A fitted model's guesses for possibly hypothetical materials (not calculations):

crystal; space group; functional; static εr
Bi2Sc4O9; Pbam; ML-PBEsol+U; 18.0
orthorhombic SrFeO(AcO₃); Cmcm; ML-r²SCAN+U and HSE06; 32.6